Estimated by a model fitted to DFT

According to estimated hybrid DFT (HSE06), Y on Ga's site next to a vacancy of Ga in β-Ga2O3 [C2/m] has a complex binding energy (Fermi level at the host's own trapped hole's level, positive means attraction) of -0.04 eV.
According to ML-estimated hybrid DFT (HSE06), Be on Ti's site next to Zr on Ti's site in anatase TiO2 [I41/amd] has a complex binding energy (Fermi level in the middle of the gap, positive means attraction) of 0.06 eV.